Estimated by a model fitted to DFT

At the ML-predicted HSE06 level, the Co_i defect as a nearest neighbour of a single O atom replacing Zr in monoclinic ZrO2 shows a binding energy of the 0 complex of 2.1 eV.

According to estimated HSE06, interstitial Cu adjacent to an interstitial O atom in silicon has a binding energy of the complex formed via Cu_i(+1) + O_i(0) → Cu_i–O_i(+1) of 0.28 eV.